Machine-learning estimates, not calculations

[surrogate hybrid DFT (HSE06)] monoclinic HfO₂, pair made of interstitial Cu and substitutional Ta on the Hf site: pairing energy for Ta_Hf (q = -1) + Cuᵢ (q = -1) ⇌ (Ta_Hf-Cuᵢ) (q = -2) (energy cost of separating the pair) = 0.28 eV
[ML-predicted hybrid DFT (HSE06)] ZB GaAs, pair made of substitutional Zr on the Ga site and substitutional Si on the Ga site: pairing energy for Si_Ga (q = +1) + Zr_Ga (q = +1) ⇌ (Si_Ga-Zr_Ga) (q = +2) (energy cost of separating the pair) = -0.26 eV